A fitted model's guesses for known or invented materials

AlCdCuTe₃ [Cm], vanadium at the Cu position / ML-r²SCAN+rVV10 with HSE06 band edges (remark: further charges may be stable) / donor ionization energy (+1/0): 0.28 eV
MnPd2Zn3 [Pmmm] / ML-r2SCAN meta-GGA / fraction of daylight transmitted by a 10-nm-thick film: 30.3 %
LuInO3 [Pnma] / ML-r2SCAN meta-GGA / strongest IR peak position: 351 cm^-1
Ta₄Hf₃Ba₈O₂₄ [P1], at 300 K / ML-r2SCAN meta-GGA / percentage share of four-phonon interactions in the scattering of heat-conducting phonons: 9.2
chromium (110)–silicon nitride (101̄0) (α-silicon nitride type) interface / ML-r²SCAN+rVV10 (remark: this method failed a lab check) / effective work of adhesion min(W_sep, 2γ_metal): 3.26 J/m²
Ga₄AgIrSc₂ [Amm2] / ML-r2SCAN meta-GGA / reflectance (λ = 450 nm): 48.0 %
BaCu8Te6S [R-3m] / ML-r²SCAN+rVV10 / average acoustic velocity: 1.78 km/s
KSnS₂O₄F [P2₁/c] / ML-r²SCAN+rVV10 shifted to the HSE06 gap / birefringence at 589 nm: 0.135